{"compound": "triclinic MoSnSe5", "space_group": "#1", "method": "ML-r2SCAN meta-GGA", "electronic contribution to the dielectric constant": 9.6}
{"compound": "rhombohedral TaFeCu2O6", "space_group": "#146", "method": "ML-HSE06 hybrid DFT", "electronic contribution to the dielectric constant": 5.63}
{"compound": "orthorhombic Mn3Ni2O8", "space_group": "#31", "method": "ML-HSE06 hybrid DFT", "electronic contribution to the dielectric constant": 6.11}
{"compound": "orthorhombic Mg4Sr2BaSi4B4O21", "space_group": "#31", "method": "ML-r2SCAN meta-GGA", "electronic contribution to the dielectric constant": 2.88}
{"compound": "orthorhombic Rh4BaRaO8", "space_group": "#26", "method": "ML-PBE0", "electronic contribution to the dielectric constant": 5.95}
{"compound": "tetragonal GaZn2AgSe4", "space_group": "#82", "method": "ML-r2SCAN and r2SCAN+rVV10", "electronic contribution to the dielectric constant": 7.14}
{"compound": "orthorhombic NpBaRb2O5", "space_group": "#71", "method": "ML-r2SCAN meta-GGA", "ion-clamped dielectric constant (r²SCAN)": 3.66}
{"compound": "monoclinic InBiSr2O6", "space_group": "#14", "method": "ML-r2SCAN meta-GGA", "electronic contribution to the dielectric constant": 4.70}
{"compound": "orthorhombic Ru2TiSr4Se14F4", "space_group": "#65", "method": "ML-HSE06 hybrid DFT", "electronic contribution to the dielectric constant": 6.76}
{"compound": "Ag4(SeO4)Te", "space_group": "P213", "method": "ML-r2SCAN meta-GGA", "electronic contribution to the dielectric constant": 7.05}
{"compound": "Ba3Fe2O6", "space_group": "P21/c", "method": "ML-HSE06 hybrid DFT", "electronic contribution to the dielectric constant": 3.99}
{"compound": "La2Mn2Se5", "space_group": "Ima2", "method": "ML-r2SCAN meta-GGA", "ion-clamped dielectric constant (r²SCAN)": 8.2}
{"compound": "triclinic Hf3Sc4O12", "space_group": "#1", "method": "ML-r2SCAN meta-GGA", "electronic contribution to the dielectric constant": 4.49}
{"compound": "rhombohedral BeLi2Cl4", "space_group": "#148", "method": "ML-r2SCAN meta-GGA", "electronic contribution to the dielectric constant": 2.52}
{"compound": "orthorhombic Ca2SrF7", "space_group": "#65", "method": "ML-HSE06 hybrid DFT", "electronic contribution to the dielectric constant": 2.57}
{"compound": "YGdIrO6", "space_group": "P-31c", "method": "ML-HSE06 hybrid DFT", "electronic contribution to the dielectric constant": 5.45}